Throughout this document, values are a machine-learned model's estimates of what the named functional would produce, not calculations or measurements. Some random noise has been added.

If ML-DFT-HSE06 is used for a defect pair of Al replacing Cu and Te replacing O (Al_{Cu}–Te_{O}) in cuprite copper(I) oxide, the resulting binding energy (positive if bound) for neutral pair from neutral constituents is about -0.1 eV.
The ML-DFT-HSE06 total cluster binding energy for a vacancy with one In and one Ga on neighbouring lattice sites in diamond cubic Si (remark: all defects neutral) is about 3.29 eV.
Within ML-DFT-r2SCAN, the segregation energy (negative when the best interface site is more stable than a site inside the semiconductor) for Au on Si(111) with one Fe atom in an interstitial position at the interface (remark: an idealized interface) comes to -1.5 eV.
Note on Be at a site normally held by Ge placed at the Rh-on-Ge(110) interface (remark: an idealized interface): segregation energy (minimum dopant energy over interface sites minus its energy within the semiconductor) with ML-DFT-r2SCAN is -0.8 eV.
The ML-DFT-r2SCAN data give the film-substrate work of separation (including relaxation, with the impurity remaining on the surface where it is more stable) for a film of Pd(111) on tetragonal zirconia-type HfO<sub>2</sub>(101) with a sheet density of 6.7e14 C atoms per cm² at the interface (remark: not checked against measurements) as 1.14 J/m2.
